Machine-learning estimates for known or invented materials (not first-principles results).

* K2CdGeS4 (Pmn21), Cd on K's site, in the growth that favours it most: ML-r2SCAN with HSE06 band edges (remark: further charges may be stable) defect formation energy with E$_F$ halfway between the VBM and CBM 0.56 eV